Rough figures, taken from calculations and perturbed at random

Crystal  System  Theory  Remark  Eb ((Ba(Hf)–C(O)) (q = -2) from Ba(Hf) (q = -2) + C(O) (q = 0), isolated defects minus complex) [eV]
monoclinic hafnium oxide  C(O)-Ba(Hf)  approximate HSE06  Ba_Hf–C_O(-2) has rearranged away from the named sites; the host may rearrange around Ba_Hf–C_O(-2)  1.88